Machine-learning estimates, not calculations

At the surrogate DFT-HSE06 level, C on O's site next to K on Si's site in α-quartz SiO2 (P3221) (remark: shallow levels aren't counted) shows a transition level above valence band (+1/-1) of 3.64 eV.